Be3Mg on amorphous HfO2 / ML-DFT (r2SCAN) (remark: a learned potential made the glass; this method failed a lab check) / effective work function (EWF) 3.32 eV
monolayer InSe on NbN(100) / ML-r²SCAN+rVV10 with HSE06 band edges (remark: this method failed a lab check) / Schottky barrier height for electrons 0.27 eV
interface between a-Mg₂In₂O₅ and GaN / ML-r²SCAN with hybrid band edges (remark: a learned potential made the glass; this method failed a lab check) / conduction band discontinuity (Mg₂In₂O₅ relative to GaN) -0.99 eV
NaTa₀.₅Sb₀.₅O₃–KTaO₃ heterointerface, strained to Sr₀.₅Pb₀.₅Zr₀.₂₅Ti₀.₇₅O₃ (001) / an ML model of a dielectric-dependent hybrid + spin-orbit coupling (remark: this method failed a lab check) / conduction band offset (KTaO₃ relative to NaTa₀.₅Sb₀.₅O₃) -0.93 eV